# Surrogate-model predictions for known or invented materials (not first-principles results)

According to ML-DFT (r2SCAN), a-(SiO2)0.837(La2O3)0.163 (remark: a learned potential made the glass) has a formation energy of -3.14 eV/atom. According to ML-r2SCAN+D3, a-Si9Te39Se52 (remark: a learned potential made the glass) has a formation energy of -0.06 eV/atom. According to ML-DFT (r2SCAN), amorphous As88Al12 oxide (remark: a learned potential made the glass) has a formation energy of -1.95 eV/atom. According to ML-r2SCAN+D3, amorphous As33Sb14Ga11Te42 (remark: a learned potential made the glass) has a formation energy of -0.01 eV/atom. According to ML-r2SCAN+D3, a-Si9Sb25Se66 (remark: a learned potential made the glass) has a formation energy of -0.22 eV/atom. At the ML-DFT (r2SCAN) level, amorphous Sb45Al28Sr27 oxide (remark: a learned potential made the glass) shows a formation energy of -2.54 eV/atom. At the ML-r2SCAN+D3 level, a-Ga33As17Te23Se27 (remark: a learned potential made the glass) shows a formation energy of -0.32 eV/atom. At the ML-DFT (r2SCAN) level, amorphous Si43Sc31Al15La11 oxynitride with 31% N (remark: a learned potential made the glass) shows a formation energy of -2.66 eV/atom. At the ML-DFT (r2SCAN) level, a-(Al2O3)0.256(Ta2O5)0.248(SiO2)0.496 (remark: a learned potential made the glass) shows a formation energy of -2.97 eV/atom. At the ML-DFT (r2SCAN) level, a-Si0.55Al0.33La0.12O1.001N0.516 (remark: a learned potential made the glass) shows a formation energy of -2.40 eV/atom. According to ML-r2SCAN+D3, a-Si12Se88 (remark: a learned potential made the glass) has a formation energy of -0.08 eV/atom. According to ML-r2SCAN+D3, amorphous As43Ga7S50 (remark: a learned potential made the glass) has a formation energy of -0.13 eV/atom. At the ML-r2SCAN+D3 level, a-Ga7Sb26Te44Se8S15 (remark: a learned potential made the glass) shows a formation energy of -0.13 eV/atom. According to ML-r2SCAN+D3, a-Ge15Si17S68 (remark: a learned potential made the glass) has a formation energy of -0.44 eV/atom. At the ML-DFT (r2SCAN) level, a-Si0.54La0.39Ti0.07O0.979N0.551 (remark: a learned potential made the glass) shows a formation energy of -2.57 eV/atom. At the ML-DFT (r2SCAN) level, a-(TiO2)0.675(Y2O3)0.205(SiO2)0.12 (remark: a learned potential made the glass) shows a formation energy of -3.19 eV/atom. According to ML-DFT (r2SCAN), a-(TeO2)0.901(La2O3)0.047(TiO2)0.052 (remark: a learned potential made the glass) has a formation energy of -1.68 eV/atom. At the ML-r2SCAN+D3 level, a-Ga5Ge14As24Te57 (remark: a learned potential made the glass) shows a formation energy of 0.05 eV/atom. At the ML-r2SCAN+D3 level, amorphous Ga26As8Sb44S22 (remark: a learned potential made the glass) shows a formation energy of -0.24 eV/atom. At the ML-r2SCAN+D3 level, amorphous Si35Se10S55 (remark: a learned potential made the glass) shows a formation energy of -0.56 eV/atom. According to ML-DFT (r2SCAN), amorphous Al76Si24 oxide (remark: a learned potential made the glass) has a formation energy of -3.06 eV/atom. At the ML-r2SCAN+D3 level, a-Ge18Te70S12 (remark: a learned potential made the glass) shows a formation energy of 0.03 eV/atom. According to ML-r2SCAN+D3, a-Ga47Ge32S21 (remark: a learned potential made the glass) has a formation energy of -0.32 eV/atom. At the ML-r2SCAN+D3 level, amorphous As40Sb18S42 (remark: a learned potential made the glass) shows a formation energy of -0.04 eV/atom. According to ML-DFT (r2SCAN), amorphous Y35La34Se31 oxide (remark: a learned potential made the glass) has a formation energy of -2.93 eV/atom. According to ML-DFT (r2SCAN), amorphous Si91Ti9 oxynitride with 15% N (remark: a learned potential made the glass) has a formation energy of -2.59 eV/atom. According to ML-DFT (r2SCAN), amorphous Sc75As25 oxynitride with 29% N (remark: a learned potential made the glass) has a formation energy of -2.54 eV/atom. At the ML-r2SCAN+D3 level, a-Ge53As3Te8Se36 (remark: a learned potential made the glass) shows a formation energy of -0.05 eV/atom. According to ML-DFT (r2SCAN), a-(Sc2O3)0.462(Y2O3)0.425(SiO2)0.113 (remark: a learned potential made the glass) has a formation energy of -3.47 eV/atom. At the ML-r2SCAN+D3 level, amorphous As29Se71 (remark: a learned potential made the glass) shows a formation energy of 0.01 eV/atom. At the ML-DFT (r2SCAN) level, a-Si0.83Ti0.17O1.607N0.262 (remark: a learned potential made the glass) shows a formation energy of -2.62 eV/atom. According to ML-r2SCAN+D3, amorphous Sb25Si12Te63 (remark: a learned potential made the glass) has a formation energy of 0.01 eV/atom.